Surrogate-model predictions

Crystal & Method & Remark & Ideal work of separation [J m-2] \\
\hline
SnF3(100) (Fm-3m) covered by YH2(110) (Fm-3m) & surrogate r²SCAN+rVV10 & this method failed a lab check: work of separation & 2.59 \\
P6222 TaGe2(10-10) on P42/mnm MoO2(001) & surrogate r²SCAN+rVV10 & - & 2.35 \\
Ir3Si(101) (I4/mcm) covered by ScB2(0001) (P6/mmm) & surrogate r²SCAN+rVV10 & - & 5.43 \\
Pd3Sn(110) (Pm-3m) covered by Cu(110) (Fm-3m) & surrogate r²SCAN+rVV10 & - & 3.18 \\
Im-3m Cr(111) on P42/nmc ZrO2(101) & surrogate r²SCAN+rVV10 & this method failed a lab check: work of separation & 1.71 \\
I4/mmm TiAl3(001) on Pnnm CuSe2(101) & surrogate r²SCAN+rVV10 & - & 3.06 \\
Bi(0001) (R-3m) covered by PdGa(111) (P2_13) & surrogate r²SCAN+rVV10 & - & 1.29 \\
Cr(110)–B-terminated aluminium diboride-structured VB2(0001) interface & surrogate r²SCAN+rVV10 & this method has passed no lab check, and failed one on pairs that react & 5.26 \\